ML estimates (not first-principles results):

At the ML-r2SCAN+rVV10 level, amorphous Co89Al6Zr5 oxide (remark: a learned potential made the glass) shows a formation energy relative to the pure elements of -1.82 eV/atom. According to ML-r2SCAN+rVV10, amorphous Fe77Nb23 oxide (remark: a learned potential made the glass) has a formation energy relative to the pure elements of -2.31 eV/atom. According to ML-r2SCAN+rVV10, glassy GaWH (atomic ratio Ga:W:H = 44:9:47, 1.900 g/cm3) (remark: a learned potential made the glass) has a formation energy relative to the pure elements of 0.06 eV/atom. According to ML-r2SCAN+rVV10, glassy BC:H (45 at.% B, 38 at.% C and 17 at.% H, 2.491 g/cm3) (remark: a learned potential made the glass) has a formation energy relative to the pure elements of 0.32 eV/atom. According to ML-r2SCAN, melt-quenched amorphous CuCoP (atomic ratio Cu:Co:P = 84:8:8) (remark: a learned potential made the glass) has a formation energy relative to the pure elements of 0.06 eV/atom. At the ML-r2SCAN+rVV10 level, amorphous Si59Zr32Y9 oxide (remark: a learned potential made the glass) shows a formation energy relative to the pure elements of -3.24 eV/atom. At the ML-r2SCAN+rVV10 level, glassy Hf–Al–O–N (24.3 at.% Hf, 17.6 at.% Al, 24.4 at.% O and 33.7 at.% N) (remark: a learned potential made the glass) shows a formation energy relative to the pure elements of -2.35 eV/atom. According to ML-r2SCAN+rVV10, glassy Ge13.4Si10.5Ti5.6Ta3.3O67.2 (remark: a learned potential made the glass) has a formation energy relative to the pure elements of -2.50 eV/atom. At the ML-r2SCAN+rVV10 level, amorphous Si57B29Ti14 oxide (remark: a learned potential made the glass) shows a formation energy relative to the pure elements of -2.89 eV/atom. At the ML-r2SCAN+rVV10 level, glassy GeSbTe (atomic ratio Ge:Sb:Te = 26:28:46) (remark: a learned potential made the glass) shows a formation energy relative to the pure elements of 0.07 eV/atom. According to ML-r2SCAN+rVV10, glassy Nb26.3Ta2.3O71.4 (remark: a learned potential made the glass) has a formation energy relative to the pure elements of -2.86 eV/atom. At the ML-r2SCAN+rVV10 level, glassy TiB (atomic ratio Ti:B = 53:47, 2.318 g/cm3) (remark: a learned potential made the glass) shows a formation energy relative to the pure elements of -0.36 eV/atom. According to ML-r2SCAN+rVV10, glassy Zr17.6Si9.7Al7.3O65.5 (remark: a learned potential made the glass) has a formation energy relative to the pure elements of -3.35 eV/atom. At the ML-r2SCAN+rVV10 level, amorphous Si64Ni21Ba15 oxide (remark: a learned potential made the glass) shows a formation energy relative to the pure elements of -2.88 eV/atom. At the ML-r2SCAN+rVV10 level, glassy SbTeS (atomic ratio Sb:Te:S = 33:18:49) (remark: a learned potential made the glass) shows a formation energy relative to the pure elements of -0.11 eV/atom. At the ML-r2SCAN+rVV10 level, amorphous Si55B30H12C3 at 2.268 g/cm³ (remark: a learned potential made the glass) shows a formation energy relative to the pure elements of 0.27 eV/atom. According to ML-r2SCAN+rVV10, glassy AlSeS (atomic ratio Al:Se:S = 14:28:58) (remark: a learned potential made the glass) has a formation energy relative to the pure elements of -0.22 eV/atom. According to ML-r2SCAN+rVV10, glassy AgTeSe (atomic ratio Ag:Te:Se = 5:14:81) (remark: a learned potential made the glass) has a formation energy relative to the pure elements of 0.10 eV/atom. At the ML-r2SCAN+rVV10 level, glassy TaCOH (atomic ratio Ta:C:O:H = 8:79:7:6, 2.649 g/cm3) (remark: a learned potential made the glass) shows a formation energy relative to the pure elements of 0.23 eV/atom. According to ML-r2SCAN+rVV10, glassy Al21.9Hf6.2Si5.1Ta3.3O63.6 (remark: a learned potential made the glass) has a formation energy relative to the pure elements of -3.25 eV/atom. According to ML-r2SCAN+rVV10, glassy Zn24.2In10.8Si8.2O56.8 (remark: a learned potential made the glass) has a formation energy relative to the pure elements of -1.95 eV/atom. According to ML-r2SCAN+rVV10, glassy Al29.5P6.7B1.1O62.7 (remark: a learned potential made the glass) has a formation energy relative to the pure elements of -3.03 eV/atom. At the ML-r2SCAN+rVV10 level, glassy Ta20.4Bi11.5O68.2 (remark: a learned potential made the glass) shows a formation energy relative to the pure elements of -2.56 eV/atom. At the ML-r2SCAN+rVV10 level, glassy Lu23Al10.5Zr5.4O61.1 (remark: a learned potential made the glass) shows a formation energy relative to the pure elements of -3.61 eV/atom.